Machine-learning estimates, not calculations

surrogate r2SCAN+rVV10 run on PtIn2(111)/Mo(110) stack finished: work of separation = 2.68 J/m²
surrogate r2SCAN+rVV10 run on TiH2(112)/Mg2NF(001) stack (remark: this method failed a lab check: work of separation) finished: work of separation = 1.77 J/m²
surrogate r2SCAN+rVV10 run on Bi4Se3(0001)/LaSeF(0001) stack (remark: this method failed a lab check: work of separation) finished: work of separation = 0.52 J/m²
surrogate r2SCAN+rVV10 run on Co2MnSi(211)/Nd2O3(0001) stack (remark: this method failed a lab check: work of separation) finished: work of separation = 1.56 J/m²
surrogate r2SCAN+rVV10 run on Cmcm YGe(010) on Fm-3m LaS(100) finished: work of separation = 1.14 J/m²
surrogate r2SCAN+rVV10 run on WSe2(0001)/BaWO4(101) stack finished: work of separation = 0.28 J/m²
surrogate r2SCAN+rVV10 run on Ga2Se3(010)/CuGaS2(101) stack finished: work of separation = 0.45 J/m²
surrogate r2SCAN+rVV10 run on Pmmn TaNi3(001) on R3m KBrO3(11-20) (remark: this method failed a lab check: work of separation) finished: work of separation = 2.16 J/m²
surrogate r2SCAN+rVV10 run on MgPd(100)/BP(110) stack (remark: this method failed a lab check: work of separation) finished: work of separation = 2.47 J/m²
surrogate r2SCAN+rVV10 run on NiGe(101)/Hf5Al3N(10-10) stack finished: work of separation = 3.37 J/m²
surrogate r2SCAN+rVV10 run on LaRu2(110)/Ta2GaC(0001) stack finished: work of separation = 4.72 J/m²
surrogate r2SCAN+rVV10 run on YPt3(100)/CaAg(010) stack finished: work of separation = 2.95 J/m²
surrogate r2SCAN+rVV10 run on Ru2B3(10-10)/PdCoO2(01-12) stack finished: work of separation = 3.4 J/m²
surrogate r2SCAN+rVV10 run on Ccce AuSn4(010) on R-3m AgScO2(01-12) (remark: this method failed a lab check: work of separation) finished: work of separation = 0.73 J/m²
surrogate r2SCAN+rVV10 run on Fm-3m CoSi2(110) on Pm-3m ScRh3(110) finished: work of separation = 4.41 J/m²
surrogate r2SCAN+rVV10 run on Ce(001) on TiB(210) (FeB structure) (remark: this method has passed no lab check, and failed one on pairs that react) finished: work of separation = 3 J/m²
surrogate r2SCAN+rVV10 run on NiSb2(101)/Ni(100) stack finished: work of separation = 2.55 J/m²
surrogate r2SCAN+rVV10 run on Ni5Ge3(110)/TaB(001) stack finished: work of separation = 4.55 J/m²
surrogate r2SCAN+rVV10 run on Cu3NbS4(100)/FeP2(101) stack finished: work of separation = 1.15 J/m²
surrogate r2SCAN+rVV10 run on NbIr(110)/NaYS2(0001) stack (remark: this method failed a lab check: work of separation) finished: work of separation = 0.6 J/m²
surrogate r2SCAN+rVV10 run on Fm-3m Pt(111) on Pnma Ru2Si(010) finished: work of separation = 4.54 J/m²
surrogate r2SCAN+rVV10 run on AlInAs2(100) [zincblende (110)]/Bi2Sn2O7(110) stack finished: work of separation = 1.04 J/m²
surrogate r2SCAN+rVV10 run on Sr(001) on NbB(010) (CrB structure) (remark: this method has passed no lab check, and failed one on pairs that react) finished: work of separation = 1.55 J/m²
surrogate r2SCAN+rVV10 run on CuZn(110) on TiO2-ended BaTiO3(001) (cubic perovskite structure) (remark: this method failed a lab check: a work of adhesion's change between two substrates) finished: work of separation = 1.1 J/m²
surrogate r2SCAN+rVV10 run on P63/mmc MoTe2(0001) on P-3m1 Nd2O2Se(0001) finished: work of separation = 0.38 J/m²
surrogate r2SCAN+rVV10 run on NdPO4(010)/CaF2(111) stack finished: work of separation = 0.68 J/m²
surrogate r2SCAN+rVV10 run on Fm-3m Au(110) on Pm-3n Nb3Pt(110) finished: work of separation = 4.15 J/m²
surrogate r2SCAN+rVV10 run on LaPb3(100)/Ti3B4(001) stack finished: work of separation = 2.1 J/m²
surrogate r2SCAN+rVV10 run on PdSi(011)/Cd2GeAs4(001) stack (remark: this method failed a lab check: work of separation) finished: work of separation = 1.15 J/m²
surrogate r2SCAN+rVV10 run on Au(100)/Cu2ZnSiTe4(001) stack (remark: this method failed a lab check: work of separation) finished: work of separation = 1.26 J/m²
surrogate r2SCAN+rVV10 run on Au(110)/MgTe2(100) stack (remark: this method failed a lab check: work of separation) finished: work of separation = 1.04 J/m²
surrogate r2SCAN+rVV10 run on Pnma PtSi(101) on F-43m BN(110) (remark: this method failed a lab check: work of separation) finished: work of separation = 0.98 J/m²